# Surrogate-model predictions for possibly hypothetical materials

[ML-HSE06 + spin-orbit coupling] In0.0625Ga0.9375As0.875Sb0.125/In0.125Ga0.875As interface on a (001) GaAs substrate (remark: this method failed a lab check): hole barrier from In0.0625Ga0.9375As0.875Sb0.125 into In0.125Ga0.875As = 0.18 eV
[ML-HSE06 + spin-orbit coupling] In0.8125Ga0.1875As0.8125Sb0.1875/InAs0.5625P0.4375 interface on a (001) In0.25Al0.75As0.25Sb0.75 substrate (remark: this method failed a lab check): hole barrier from In0.8125Ga0.1875As0.8125Sb0.1875 into InAs0.5625P0.4375 = 0.26 eV